Estimated by a model fitted to DFT

Q: What does ML-estimated r²SCAN+rVV10 give for RbN3(100) [I4/mcm] covered by CaAg(010) [Cmcm] (remark: this method failed a lab check: work of separation)?
A: The ideal work of separation (W_sep) is 0.75 J m⁻².

Q: What does ML-estimated r²SCAN+rVV10 give for VB(010) [Cmcm] covered by Co2MnSi(110) [Fm-3m]?
A: The ideal work of separation (W_sep) is 4.65 J m⁻².

Q: What does ML-estimated r²SCAN+rVV10 give for P42/mnm TaO2(110) on I4/mmm NbPd3(001)?
A: The ideal work of separation (W_sep) is 2.46 J m⁻².

Q: What does ML-estimated r²SCAN+rVV10 give for CaF2(110) [Fm-3m] covered by Pd(110) [Fm-3m] (remark: this method failed a lab check: work of separation)?
A: The ideal work of separation (W_sep) is 0.9 J m⁻².

Q: What does ML-estimated r²SCAN+rVV10 give for BaTe3(100) [P-421m] covered by CoSn(0001) [P6/mmm] (remark: this method failed a lab check: work of separation)?
A: The ideal work of separation (W_sep) is 1.71 J m⁻².

Q: What does ML-estimated r²SCAN+rVV10 give for R-3m NiCl2(0001) on Pn-3m Cu2O(110)?
A: The ideal work of separation (W_sep) is 0.53 J m⁻².

Task: estimate the ML-estimated r²SCAN+rVV10 result for Gd2BiO2(001) [I4/mmm] covered by LiGa(100) [Fd-3m].
Answer: ideal work of separation (W_sep) 1.58 J m⁻²

Q: What does ML-estimated r²SCAN+rVV10 give for MnAs(10-10) [P63/mmc] covered by Au(110) [Fm-3m]?
A: The ideal work of separation (W_sep) is 1.7 J m⁻².